Output of a DFT surrogate for materials that may not exist (not first-principles results)

We ran ML-r2SCAN with HSE06's shift on glassy Si₀.₆Ca₀.₁₈Zr₀.₁₅Li₀.₀₇O₁.₇₁₅ (remark: a learned potential made the glass; this method failed a lab check) and found that its estimated Tauc gap is 5.95 eV.